triclinic CuNbRaPO7 [P-1] was studied in ML-r²SCAN+U, where its G equals 36.8 GPa.

Se vacancy in SiSe2 [I-42d] was studied in ML-r²SCAN+rVV10 with HSE06 band edges (remark: further charges may be stable), where its acceptor level (-1/0) above Ev equals 2.32 eV.

Within ML-r²SCAN+rVV10, a-SiYON (36 at.% Si, 2.7 at.% Y, 31.9 at.% O and 29.4 at.% N) (remark: a learned potential made the glass) is found to have a Young's modulus of 152 GPa.

amorphous Zn65Mo35 oxide was studied in ML-DFT-r2SCAN (remark: a learned potential made the glass), where its εs equals 13.6.

a cubic V6TaSb(100) slab [Pm-3] was studied in ML-DFT-PBEsol, where its surface energy equals 2.60 J/m2.

Within ML-DFT-r2SCAN, a monoclinic Au11V3(100) slab [C2/m] is found to have a workfunction of 4.82 eV.

a rhombohedral Pt2AlBaO6(10-1-3) slab [R-3m] was studied in ML-r²SCAN+rVV10, where its surface energy equals 1.08 J/m2.

amorphous As26Ge14Se60 was studied in ML-DFT-r2SCAN (remark: a learned potential made the glass), where its εs equals 9.5.

Within ML-HSE06+SOC, the ZnCdSe (Zn fraction 0.9375)/AlAsP (P fraction 0.125) heterojunction (substrate: In0.625Al0.375As(001)) (remark: this method failed a lab check) is found to have a barrier height for electrons going from the first layer to the second layer of 0.15 eV.

Within ML-DD-RSH-CAM, a V_P center in monoclinic Zn2Si2SbP3 [C2] (remark: further charges may be stable) is found to have an acceptor level (-1/0) above Ev of 0.86 eV.

hexagonal Al11KO17 [P6_3/mmc] was studied in ML-DFT-r2SCAN, where its εs equals 9.1.

amorphous scandium aluminum lanthanum oxide (Sc0.41Al0.3La0.29O1.5) was studied in ML-r²SCAN with HSE06's shift (remark: a learned potential made the glass; this method failed a lab check), where its estimated optical band gap Eg from the Tauc plot equals 5.56 eV.

Within ML-DFT-r2SCAN, an orthorhombic BiIn3Mg4(100) slab [Pmma] is found to have an energy of hydrogen adsorption with the regularized-restored SCAN (r²SCAN) functional of -0.03 eV.

rhombohedral Mn3GeSn2As6O24 [R3] was studied in ML-r²SCAN+U, where its electron effective mass equals 0.37 m_0.

A V_N^0 center in monoclinic C14H8Zn2N6O [C2/c] (N-rich) was studied in ML-r²SCAN+rVV10, where its energy of formation equals 1.93 eV.

hexagonal CoTiGe [P-62m] was studied in ML-DFT-r2SCAN, where its E_form equals -0.57 eV atom⁻¹.

Within ML-DFT-r2SCAN, triclinic HfV3P3W2C3 [P1] is found to have an estimated bandgap of 0.00 eV.

Within ML-DFT-r2SCAN, a dilute Ru solute in cubic Cu [Fm-3m] is found to have a heat of solution with respect to the pure elemental solute of 1.06 eV.

a monoclinic MoO3(001) slab [P2_1/c] was studied in an ML model of the study of adsorption in HSE06+D4 (starting from r²SCAN+rVV10's structures), where its adsorption energy ΔE_S calculated with HSE06+D4 equals 0.94 eV.

B2 YbIn(111)/hexagonal TaS2(0001) was studied in ML-r²SCAN+rVV10 (remark: this method failed a lab check), where its work of separation per unit area equals 2.26 J/m2.

The (201) surface of LuNb2N3 [P4/nbm] was studied in ML-DFT-r2SCAN, where its surface energy equals 1.73 J/m2.

RuPSe [P-1] was studied in ML-r²SCAN+rVV10, where its E_form equals -0.58 eV atom⁻¹.

cubic ZrN(100) on a trigonal Ho2O2Se(0001) substrate was studied in ML-r²SCAN+rVV10 with HSE06 band edges (remark: this method failed a lab check; 4f levels left out), where its n-type SBH equals 0.54 eV.

A Si_i center in orthorhombic Ga4Ca3O9 [Cmm2] was studied in an ML model of the study of a defect (r²SCAN, against HSE06's band edges) (remark: further charges may be stable), where its defect formation energy (DFE) with EF at the center of the band gap, under defect-favoring growth conditions equals 0.81 eV.